Learned estimates of DFT results for materials that may not exist (not calculations)

ML-r²SCAN predicts that a neutral missing O atom in monoclinic Lu2ZrO5 (C2/c, No. 15) (under oxygen-rich conditions) has a defect formation energy of 6.80 eV. ML-r²SCAN+rVV10 gives a neutral missing Sb atom in orthorhombic LiMgAl2SbTe5 (Amm2, No. 38) (under antimony-rich conditions) a defect formation energy of 0.68 eV. ML-r²SCAN gives a neutral missing N atom in orthorhombic TaNbN2 (Pmmn, No. 59) (under nitrogen-rich conditions) a defect formation energy of 3.53 eV. ML-r²SCAN predicts that a neutral Au vacancy in Sr2AuAs (Cmcm) (Au-rich) has a defect formation energy of 0.98 eV.